At the ML-r²SCAN+rVV10 level, a Rh (110)/PtSi (101) junction (remark: this method failed a lab check) shows a work of separation of 4.28 J/m². At the ML-r²SCAN+rVV10 level, a BaTiF6 (11-20)/SnSb2Te4 (0001) junction (remark: this method failed a lab check) shows a work of separation of 0.17 J/m². According to ML-r²SCAN+rVV10, Fm-3m HfN(100) on Fm-3m AgCl(110) (remark: this method failed a lab check) has a work of separation of 1.82 J/m². At the ML-r²SCAN+rVV10 level, P21/m HfSe3(001) on F-43m CdS(100) (remark: this method failed a lab check) shows a work of separation of 0.33 J/m². According to ML-r²SCAN+rVV10, I41/amd Sn(110) on P6/mmm NbAu2(11-20) (remark: this method failed a lab check) has a work of separation of 2.37 J/m². At the ML-r²SCAN+rVV10 level, a HfS2 (0001)/GdVO4 (110) junction (remark: this method failed a lab check) shows a work of separation of 0.30 J/m². At the ML-r²SCAN+rVV10 level, a CoAl (110)/cubic CuI (110) junction (remark: this method failed a lab check) shows a work of separation of 1.25 J/m². At the ML-r²SCAN+rVV10 level, a SrSi6N8 (110)/NiSi (111) junction (remark: this method failed a lab check) shows a work of separation of 2.53 J/m². According to ML-r²SCAN+rVV10, a Ba3As2O8 (0001)/GaAs (111)B junction (remark: this method failed a lab check) has a work of separation of 0.74 J/m². According to ML-r²SCAN+rVV10, a HgF2 (100)/Sr3SiO (010) junction (remark: this method failed a lab check) has a work of separation of 3.29 J/m². According to ML-r²SCAN+rVV10, a Nb4O5 (101)/rhombohedral LaAlO3 (0001) junction (remark: this method failed a lab check) has a work of separation of 1.76 J/m². At the ML-r²SCAN+rVV10 level, a Pt (111)/MgB7 (001) junction (remark: this method failed a lab check) shows a work of separation of 4.12 J/m². According to ML-r²SCAN+rVV10, a CoSi2 (110)/CsPbCl3 (110) junction (remark: this method failed a lab check) has a work of separation of 0.55 J/m². At the ML-r²SCAN+rVV10 level, an Er (10-10)/rhombohedral LaAlO3 (01-12) junction (remark: this method failed a lab check) shows a work of separation of 2.10 J/m². At the ML-r²SCAN+rVV10 level, a FePt (001)/ZnGa2O4 (100) junction, lattice match 2 (remark: this method failed a lab check) shows a work of separation of 2.92 J/m². At the ML-r²SCAN+rVV10 level, Fm-3m SrO(100) on F-43m ZnSe(110) (remark: this method failed a lab check) shows a work of separation of 0.51 J/m². According to ML-r²SCAN+rVV10, a LaH2 (111)/CaO (100) junction (remark: this method failed a lab check) has a work of separation of 0.59 J/m². According to ML-r²SCAN+rVV10, a CsO (011)/CuInSe2 (101) junction (remark: this method failed a lab check) has a work of separation of 0.36 J/m². According to ML-r²SCAN+rVV10, P63/mmc Al5C3N(0001) on Pna21 CdP2(110), fit 3 (remark: this method failed a lab check) has a work of separation of 0.57 J/m². At the ML-r²SCAN+rVV10 level, a NiBr2 (0001)/Ta2GaC (0001) junction (remark: this method failed a lab check) shows a work of separation of 1.28 J/m². According to ML-r²SCAN+rVV10, a NdGa2 (0001)/Si (110) junction (remark: this method failed a lab check) has a work of separation of 2.80 J/m². According to ML-r²SCAN+rVV10, a SrTl (110)/Ge (110) junction (remark: this method failed a lab check) has a work of separation of 1.73 J/m². At the ML-r²SCAN+rVV10 level, an AgBr (100)/CdGeAs2 (101) junction, lattice match 2 (remark: this method failed a lab check) shows a work of separation of 0.56 J/m². At the ML-r²SCAN+rVV10 level, P63/mmc Nb2AlC(0001) on P63/mmc K3Sb(0001) (remark: this method failed a lab check) shows a work of separation of 0.88 J/m². According to ML-r²SCAN+rVV10, a PtGe (001)/CaTe (100) junction (remark: this method failed a lab check) has a work of separation of 0.71 J/m². According to ML-r²SCAN+rVV10, a CuBr (111)B/BaWO4 (101) junction (remark: this method failed a lab check) has a work of separation of 0.61 J/m². At the ML-r²SCAN+rVV10 level, a CaCrO4 (100)/V2B3 (111) junction (remark: this method failed a lab check) shows a work of separation of 1.54 J/m². According to ML-r²SCAN+rVV10, Pbcn AlTaO4(010) on P42/mnm ZnSb2O6(101) (remark: this method failed a lab check) has a work of separation of 1.41 J/m². According to ML-r²SCAN+rVV10, a LaOCl (001)/FeAl6 (001) junction, lattice match 4 (remark: this method failed a lab check) has a work of separation of 0.41 J/m². According to ML-r²SCAN+rVV10, a rhombohedral LaAlO3 (01-12)/Ce2N2Se (01-11) junction (remark: this method failed a lab check) has a work of separation of 1.34 J/m². At the ML-r²SCAN+rVV10 level, a LiI (100)/MoO3 (100) junction (remark: this method failed a lab check) shows a work of separation of 0.25 J/m². According to ML-r²SCAN+rVV10, a Ti5Si3 (10-10)/BaNb7O9 (001) junction (remark: this method failed a lab check) has a work of separation of 2.61 J/m².